Estimated by a model fitted to DFT

| formula | space group | case | method | result |
|---|---|---|---|---|
| anatase TiO₂ | I4₁/amd | complex of substitutional Mo on the Ti site and substitutional F on the O site | estimated HSE | association energy (positive = bound) for F_O• + Mo_Ti• → (F_O–Mo_Ti)•• -0.19 eV |
| MgO | Fm-3m | As on Mg's site next to Li on Mg's site | ML-estimated HSE | association energy (positive = bound) for Fermi level in the middle of the gap 0.64 eV |
| h-BN | P6₃/mmc | complex of a missing B atom and substitutional Sr on the B site | ML-HSE | association energy (positive = bound) for Sr_B• + v_B× + h⁺ → (Sr_B–v_B)•• 5.18 eV |
| monoclinic HfO₂ | P2₁/c | complex of substitutional Cu on the Hf site and substitutional Ba on the Hf site | ML-predicted HSE | association energy (positive = bound) for neutral defects 1.88 eV |
| HfZrO₄ | Pc | complex of substitutional Na on the Zr site and substitutional C on the O site, alloy with ordered site occupancy | ML-predicted HSE | association energy (positive = bound) for C_O•••• + Na_Zr′′′ → (C_O–Na_Zr)• 3.24 eV |
| wurtzite GaN | P63mc | Hf on Ga's site next to Sn on Ga's site | surrogate HSE | association energy (positive = bound) for Hf_Ga• + Sn_Ga• + e⁻ → (Hf_Ga–Sn_Ga)• -0.33 eV |
| 2H-MoS₂ | P6₃/mmc | complex of the S self-interstitial and substitutional Cl on the S site | ML-HSE | association energy (positive = bound) for neutral defects 0.59 eV |
| 2H-AlN | - | complex of Li in an interstitial position and substitutional Sn on the Al site | ML-estimated HSE | association energy (positive = bound) for Sn_Al′ + Liᵢ′ → (Sn_Al–Liᵢ)′′ 1.22 eV |
| m-ZrO₂ | - | complex of Li in an interstitial position and substitutional Ge on the Zr site | ML-predicted HSE | association energy (positive = bound) for Fermi level in the middle of the gap 0.54 eV |
| α-Al2O3 | R-3c | F on O's site next to interstitial Co | ML-HSE | association energy (positive = bound) for F_O• + Coᵢ× → (F_O–Coᵢ)• 0.4 eV |
| 4H-SiC | P63mc | Ga on Si's site next to Sb on Si's site | estimated HSE | association energy (positive = bound) for Ga_Si′ + Sb_Si• → (Ga_Si–Sb_Si)× 0.42 eV |
| alpha-SnO | P4/nmm | complex of H in an interstitial position and substitutional C on the O site | ML-predicted HSE | association energy (positive = bound) for Fermi level at the conduction band minimum 0.61 eV |
| zinc-blende GaP | F4̄3m | complex of N in an interstitial position and F in an interstitial position | ML-predicted HSE | association energy (positive = bound) for Fᵢ′ + Nᵢ• → (Fᵢ–Nᵢ)× 1.39 eV |
| diamond-cubic Ge | Fd-3m | interstitial Ni next to interstitial Ni | ML-HSE | association energy (positive = bound) for neutral defects 0.15 eV |